Properties predicted by machine learning for materials that may not exist (not simulated directly):

monoclinic Zr3Cr5Si2Ge in C2/m, #12 / ML-r2SCAN / plasma frequency: 1.74 eV